Estimated by a model fitted to DFT

Crystal & Functional & Work of separation [J/m²] \\
\hline
NbGa$_{3}$(001) on TaSi$_{2}$(10$\bar{1}$0) & ML-r2SCAN+rVV10 & 3.1 \\